Crystal, Space group, Theory, Remark, Result
Ni7Pt3, Pmm2, ML-DFT (r2SCAN), without LO-TO splitting, highest zone-center phonon 270 cm⁻¹
cubic VN(100)/1:2 ordered perovskite Ba₃MgNb₂O₉(112̄0) contact, -, ML-r2SCAN+rVV10 with HSE06 band edges, this method failed a lab check, electron barrier 0.30 eV
SnMgSc₂C, "P4/mmm, no. 123", ML-DFT (r2SCAN), -, shear modulus 85 GPa
"Nb₃Re/a-Al₂O₃ interface, with 2 O/nm² at the interface", -, ML-DFT (r2SCAN), a learned potential made the glass; this method failed a lab check, effective work function 3.99 eV
Tl₄SeS₇, "P6̄m2, no. 187", ML-DFT (r2SCAN), without LO-TO splitting, highest zone-center phonon 462 cm⁻¹
NaY(SeO4)2, P1, ML-DFT (r2SCAN), -, electronic permittivity 2.81
Re on ZnO(000-1), -, ML-DFT (r2SCAN), -, interface energy 0.84 J/m²
trigonal Pr₂O₂S(011̄1) on rhombohedral Al₂O₃(0001), -, ML-r2SCAN+rVV10 with HSE06 band edges, 4f levels left out, valence offset (film less substrate) 1.44 eV
Cu₂Lu₂Sr₂NaRbS₇, "P2₁, no. 4", ML-r2SCAN+rVV10, without LO-TO splitting, highest zone-center phonon 326 cm⁻¹
Hf₃S₄, "Pnnm, no. 58", ML-rev-vdW-DF2, -, estimated band gap 0.00 eV
Tl₄K₆Si₁₈Te₁₈O₂₃, "P4̄m2, no. 115", ML-DFT (r2SCAN), -, electron effective mass 0.65 electron masses
Ga₃La₄Ba₄BO₁₆, "Pnma, no. 62", ML-DFT (r2SCAN), without LO-TO splitting, highest zone-center phonon 929 cm⁻¹
amorphous Fe₀.₇Zr₀.₂Al₀.₁, -, ML-DFT (r2SCAN), a learned potential made the glass, density 6.96 g/cm³
BaYSe2F, P4/mmm, ML-r2SCAN+rVV10, -, formation energy -2.85 eV per atom
Ni₄La₁₁Si₆, "C2/m, no. 12", ML-DFT (r2SCAN), -, bulk modulus 55 GPa
SnTi₂O₆, "P321, no. 150", ML-DFT (r2SCAN), without LO-TO splitting, highest zone-center phonon 790 cm⁻¹